Zr (P63/mmc), dilute Ni solute by ML-r2SCAN → impurity solution energy relative to its pure element 0.60 eV